{"formula": "BaRu2H6", "sg": "Fd-3m, No. 227", "xc": "ML-r²SCAN", "compression modulus [GPa]": 94}
{"formula": "Mg2ZrO4", "sg": "Imma, No. 74", "xc": "ML-r²SCAN", "compression modulus [GPa]": 146}
{"formula": "In3GaP4", "sg": "P-43m", "xc": "ML-r²SCAN", "compression modulus [GPa]": 72}
{"formula": "LiMgAsO4", "sg": "R32, No. 155", "xc": "ML-r2SCAN+rVV10", "compression modulus [GPa]": 92}